Calculated results with some random noise added

{"compound": "monoclinic HfO2", "space_group": "P21/c", "system": "Sc on Hf's site next to a vacancy of O", "method": "approximate HSE06 hybrid DFT", "binding energy (positive if they attract) (Fermi level at mid-gap) [eV]": 0.95}
{"compound": "bixbyite In2O3", "space_group": "Ia-3, cubic", "system": "complex formed by a zirconium-on-indium substitution and a nitrogen-on-oxygen substitution", "method": "approximate HSE06 hybrid DFT", "binding energy (positive if they attract) (between neutral defects) [eV]": 1.27}
{"compound": "α-Al2O3", "system": "complex formed by interstitial copper and a calcium-on-aluminum substitution", "method": "approximate HSE06 hybrid DFT", "binding energy (positive if they attract) (Ca_Al(-1) + Cu_i(+2) → Ca_Al–Cu_i(+1)) [eV]": 0.9}
{"compound": "α-quartz SiO2", "system": "complex formed by a magnesium-on-silicon substitution and a carbon-on-silicon substitution", "method": "approximate HSE06 hybrid DFT", "remark": "C_Si–Mg_Si can rearrange into a lower defect", "binding energy (positive if they attract) (C_Si(0) + Mg_Si(-2) → C_Si–Mg_Si(-2)) [eV]": 0.77}
{"compound": "4H-SiC", "space_group": "P63mc, hexagonal", "system": "complex formed by a scandium-on-silicon substitution and a nitrogen-on-carbon substitution", "method": "approximate HSE06 hybrid DFT", "remark": "at or just beyond a band edge in HSE06", "transition level above valence band (+1/0) [eV]": -0.68}
{"compound": "AlN", "system": "complex formed by a lithium-on-aluminum substitution and a gallium-on-aluminum substitution", "method": "approximate HSE06 hybrid DFT", "transition level below conduction band (0/-1) [eV]": 4.19}
{"compound": "GaN", "system": "complex formed by interstitial hydrogen and a vacancy on the gallium sublattice", "method": "approximate HSE06 hybrid DFT", "transition level above valence band (0/-1) [eV]": 1.23}
{"compound": "BN", "space_group": "P63/mmc, hexagonal", "system": "interstitial iron diffusion, hexagonal, q = +1, unpaired electrons: 3", "method": "approximate r2SCAN meta-GGA", "migration barrier (within the (0 0 1) plane) [eV]": 0.59}